Estimated by a model fitted to DFT

Calculations on Ibam Ba2ZnSb2(110) on Pnma SrH2(100) with surrogate r2SCAN+rVV10 yield a work of separation (WoS) of 0.43 J m-2.
Calculations on P-3m1 MgBe2N2(0001) on P63/mmc MgMoN2(10-10) with surrogate r2SCAN+rVV10 yield a work of separation (WoS) of 1.27 J m-2.
With surrogate r2SCAN+rVV10, we obtain for a film of Au (110) on V3S (101) a work of separation (WoS) of 2.94 J m-2.
Calculations on P-3m1 Ta2C(0001) on P63/mmc Ti3Al(20-21) with surrogate r2SCAN+rVV10 yield a work of separation (WoS) of 4.86 J m-2.